Machine-learning estimates, not calculations

1. orthorhombic Mo2C (101)/cubic HgF2 (111) interface: surrogate r2SCAN+rVV10 (remark: this method failed a lab check: work of separation) ideal work of separation 3.82 J/m²